Properties predicted by machine learning for real and hypothetical materials:

Calculations on La2Sb on β-Ga2O3(001) with ML-r2SCAN yield an interface energy of -4.06 J m-2.
Calculations on a film of CaBi$_{2}$ on AlGaN$_{2}$(0001) with ML-r2SCAN yield an interface energy of 0.74 J m-2.
Calculations on a film of Ru$_{2}$Si on InGaAs$_{2}$(001) with ML-r2SCAN yield an interface energy of 1.12 J m-2.
With ML-r2SCAN, we obtain for a film of ScAg$_{4}$ on GaN(10$\bar{1}$0) an interface energy of 0.21 J m-2.
With ML-r2SCAN, we obtain for a film of Pt$_{3}$In on Si(111), with segregated Zr an interface energy of -1.19 J m-2.
Calculations on a film of LaC$_{2}$ on CdS(0001) with ML-r2SCAN yield an interface energy of -1.75 J m-2.
Calculations on a film of TiAl$_{2}$ on AlGaAs$_{2}$(001) with ML-r2SCAN yield an interface energy of 0.89 J m-2.
Calculations on a film of ScPd$_{2}$Ga on diamond(100) with ML-r2SCAN yield an interface energy of 3.95 J m-2.
Calculations on a film of TaMoN on c-BN(001) with ML-r2SCAN yield an interface energy of 2.22 J m-2.
Calculations on a film of FePt$_{3}$ on diamond(111) with ML-r2SCAN yield an interface energy of 3.77 J m-2.
With ML-r2SCAN, we obtain for a film of Nb$_{3}$Sb on Si(100), with segregated P an interface energy of 0.71 J m-2.
Calculations on a film of ZrCu$_{5}$ on InP(100) with ML-r2SCAN yield an interface energy of 0.17 J m-2.
With ML-r2SCAN, we obtain for CuTe on InP(110) an interface energy of 0.41 J m-2.
Calculations on a film of TaB on GaN(0001) with ML-r2SCAN yield an interface energy of 1.69 J m-2.
With ML-r2SCAN, we obtain for a film of ZrZn$_{2}$ on Ga$_{2}$AsP(001) an interface energy of 0.06 J m-2.
Calculations on a film of Mo on AlN(000$\bar{1}$) with ML-r2SCAN yield an interface energy of 2.90 J m-2.